Mg<sub>3</sub>YAsP<sub>2</sub> (R3m) / ML-HSE06 / estimated band gap E<sub>g</sub> 1.30 eV
Zn2TaN3 (Cmc21) / ML-G0W0 with spin-orbit coupling / estimated band gap E<sub>g</sub> 3.56 eV